Sr3Lu2O6 (space group I4/mmm) | ML-DFT (r2SCAN) | ν of the strongest IR band 271 cm^-1
ReCo(PO4)2 (space group R-3) | ML-r2SCAN+U and HSE06 | ν of the strongest IR band 1008 cm^-1
AgSbTeSe (space group P3m1) | ML-r2SCAN+rVV10 and r2SCAN | ν of the strongest IR band 71 cm^-1
BaSr2Co2O6 (space group Cmce) | ML-r2SCAN+U and HSE06 | ν of the strongest IR band 411 cm^-1
RbCuMgSe2 (space group Cmme) | ML-r2SCAN+rVV10 and r2SCAN | ν of the strongest IR band 283 cm^-1
CdZnS2 (space group Pmn21) | ML-DFT (r2SCAN) | ν of the strongest IR band 240 cm^-1
cadmium indium sulfide (space group Fd-3m) | ML-DFT (r2SCAN) | ν of the strongest IR band 208 cm^-1
Pr6Mg2Be2Si6Pb3Se28 (space group P-1) | ML-DFT (r2SCAN) | ν of the strongest IR band 430 cm^-1